Machine-learning estimates for materials that may not exist (not simulated directly).

With ML-r²SCANh, we obtain for Ba2PN3 (Cmce, no. 64) (remark: without LO-TO splitting) a highest Γ-point phonon frequency of 995 cm-1. With ML-r²SCAN+U, we obtain for LiTa(BO3)2 (R-3, no. 148) (remark: without LO-TO splitting) a highest Γ-point phonon frequency of 1311 cm-1. Calculations on Mn7FeNi8S16 (P-4m2, no. 115) with ML-r²SCAN+rVV10 (remark: without LO-TO splitting) yield a highest Γ-point phonon frequency of 374 cm-1. Calculations on Sr5Zr6BiSbO21 (P-1, no. 2) with ML-r2SCAN meta-GGA (remark: without LO-TO splitting) yield a highest Γ-point phonon frequency of 762 cm-1. Calculations on LiAg5Cl6 (C2/m, no. 12) with ML-HSEsol (remark: without LO-TO splitting) yield a highest Γ-point phonon frequency of 259 cm-1. Calculations on Na2Ta6Sn3Sb2O24 (R3, no. 146) with ML-r2SCAN meta-GGA (remark: without LO-TO splitting) yield a highest Γ-point phonon frequency of 934 cm-1. Calculations on K2LiTl3Cl4F8 (P1, no. 1) with ML-r2SCAN meta-GGA (remark: without LO-TO splitting) yield a highest Γ-point phonon frequency of 496 cm-1. Calculations on Zn5O4S (R3m) with ML-r²SCAN+rVV10 (remark: without LO-TO splitting) yield a highest Γ-point phonon frequency of 557 cm-1. Calculations on P4Se3 (tetraphosphorus triselenide) (P-3m1, no. 164) with ML-r²SCAN+rVV10 (remark: without LO-TO splitting) yield a highest Γ-point phonon frequency of 453 cm-1. With ML-r²SCAN+rVV10, we obtain for Ag2Te4O11 (Pmmn) (remark: without LO-TO splitting) a highest Γ-point phonon frequency of 806 cm-1. With ML-HSE06 hybrid DFT, we obtain for Cs4SeSO6 (P321, no. 150) (remark: without LO-TO splitting) a highest Γ-point phonon frequency of 1019 cm-1. Calculations on Ba3Y4O9 (R3) with ML-r2SCAN meta-GGA (remark: without LO-TO splitting) yield a highest Γ-point phonon frequency of 660 cm-1. Calculations on K4HfSe4 (P21/c, no. 14) with ML-r2SCAN meta-GGA (remark: without LO-TO splitting) yield a highest Γ-point phonon frequency of 262 cm-1. Calculations on Ba8Sr8TaP7N8O24 (P-1, no. 2) with ML-r2SCAN meta-GGA (remark: without LO-TO splitting) yield a highest Γ-point phonon frequency of 1132 cm-1. Calculations on HfTi2Ni4Sb4 (I-42m, no. 121) with ML-r2SCAN meta-GGA (remark: without LO-TO splitting) yield a highest Γ-point phonon frequency of 271 cm-1. Calculations on Mg2Mn(OH)6 (I-43d, no. 220) with ML-r²SCAN+U (remark: without LO-TO splitting) yield a highest Γ-point phonon frequency of 3747 cm-1.